{"formula": "BeInPb₂O₃S", "sg": "P4/nmm, No. 129", "case": "300 K", "xc": "ML-DFT (r2SCAN)", "lattice thermal conductivity κl in the absence of isotopic disorder [W/mK]": 2.55}
{"formula": "Sr2P7Br", "sg": "P213", "case": "temperature: 300", "xc": "ML-r2SCAN+D4", "direction-averaged phonon thermal conductivity of the isotopically pure crystal at 300 K from the Boltzmann transport equation with r2SCAN [W/mK]": 0.39}
{"formula": "Zn₂Ca₃CsGeP₅", "sg": "P1̄, No. 2", "xc": "ML-DFT (r2SCAN)", "direction-averaged phonon thermal conductivity of the isotopically pure crystal at 300 K from the Boltzmann transport equation with r2SCAN [W/mK]": 1.72}
{"formula": "Ba₂SiTe₃As₁₂O₄₃", "sg": "Imma, No. 74", "xc": "ML-DFT (r2SCAN)", "direction-averaged phonon thermal conductivity of the isotopically pure crystal at 300 K from the Boltzmann transport equation with r2SCAN [W/mK]": 5.3}
{"formula": "LaNiO₄", "sg": "P1̄, No. 2", "case": "300 K", "xc": "ML-r2SCAN+U", "lattice thermal conductivity κl in the absence of isotopic disorder [W/mK]": 5.9}
{"formula": "ZrMgBa₂S₅", "sg": "Cmc2₁, No. 36", "case": "300 K", "xc": "ML-r2SCAN+rVV10", "lattice thermal conductivity κl in the absence of isotopic disorder [W/mK]": 1.67}
{"formula": "Pd₃Mg₂O₈", "sg": "C2/m, No. 12", "case": "300 K", "xc": "ML-DFT (r2SCAN)", "lattice thermal conductivity κl in the absence of isotopic disorder [W/mK]": 24.5}
{"formula": "TiMnNi₂O₆", "sg": "R3, No. 146", "case": "300 K", "xc": "ML-r2SCAN+U", "lattice thermal conductivity κl in the absence of isotopic disorder [W/mK]": 14.9}